formula; space group; case; functional; result
cubic perovskite RbPdF3; -; temp. 300 K; ML-r2SCAN; isotopically pure lattice thermal conductivity 2.08 W/(m K)
monoclinic As2Se2O9(010); Cc; from the bulk band edges; ML-HSE06; ionization potential 9.36 eV